Estimates, from a fitted model

For each compound: ML-estimated bandgap [eV]; ML-estimated bulk modulus B [GPa]; ML-estimated shear modulus [GPa]
Al0.02TePb0.98: 0.34, 40.4, 22.7
KAl4NdCu2Se10: 2.01, 35.4, 17.9
CdBiSe2Cl0.1I0.9 (C2/m): 1.41, 32.4, 15.3
titanium aluminum oxide (TiAl25O39): 5.12, 218, 130
K3.75Cs1.25As3O10: 4.96, 30.2, 15.7
iron nickel chloride (Fe0.92Ni0.08Cl2): 3.63, 25.3, 13.2
BaSi3PtO9: 3.02, 82, 41.1
Zn2Ag9P3Se14: 1.66, 48.7, 14.3
BaFe4Cu3Se12: 0.24, 48.5, 21.2
Ta0.02Nb1.98Sn2O7: 2.42, 81, 45.3
Li6PrB3O9: 6.16, 75, 38.6
gallium cobalt antimonide (Ga0.82Co0.18Sb): 0.55, 63, 34.1
Sr8.007Ge2.043Bi7.949Te14.4Se9.6: 0.42, 37.0, 19.6
H6B6S: 5.25, 11.7, 6.6
Cu2O0.9N0.1: 2.33, 110, 10.2
Y5Co6O4Se7: 0.70, 78, 35.8